These calculated values have been blurred a little, so none is exact.

As for MgCu$_{2}$(100) on Co$_{2}$Si(001), the work of interfacial separation with approximate r2SCAN+rVV10 comes out at 3.6 J/m².
At the approximate r2SCAN+rVV10 level, the work of interfacial separation for BaNbO$_{3}$(100) on NbB(010) is about 2.7 J/m².
The table lists the approximate r2SCAN+rVV10 work of interfacial separation for RbO(001) on SrZnO$_{2}$(001) as 0.89 J/m².
The work of separation (WoS) for Ce(111) on top of Sr-terminated SrZrO$_{3}$(010) (remark: this method failed a lab check: a work of adhesion's change between two substrates), according to approximate r2SCAN+rVV10, is about 1.17 J/m².
If approximate r2SCAN+rVV10 is used for TiN(001) on top of Ni$_{2}$B(101), the resulting work of separation (WoS) is 2.48 J/m².
The work of interfacial separation for Cu$_{2}$GeTe$_{3}$(010) on YGe(010), according to approximate r2SCAN+rVV10, is 1.32 J/m².
Within the approximate r2SCAN+rVV10 approximation, the work of interfacial separation for CaGeN$_{2}$(110) on KYS$_{2}$(0001) takes the value 0.9 J/m².
The short answer is that the approximate r2SCAN+rVV10 work of interfacial separation for TiSe(10$\bar{1}$0) on MoP(10$\bar{1}$0) is about 1.37 J/m².
The approximate r2SCAN+rVV10 functional places the work of interfacial separation for TaVO$_{5}$(100) on AlInN$_{2}$(110) [wurtzite (10-10)] at 1.01 J/m².
The approximate r2SCAN+rVV10 number for the work of interfacial separation of K(110) on FeCo(110) is about 1.07 J/m².
Applied to ScB$_{12}$(111) on CoAl(111), approximate r2SCAN+rVV10 gives the work of interfacial separation as about 4.77 J/m².
With the approximate r2SCAN+rVV10 functional, the work of separation (WoS) for Cr(110) on top of Ta-terminated ε-TaN-structured TaN(0001) works out to about 5.6 J/m².
With the approximate r2SCAN+rVV10 functional, the work of interfacial separation for I4/mmm MoSi2(001) on Fm-3m HfO2(111) (remark: this method failed a lab check: work of separation) works out to 1.55 J/m².
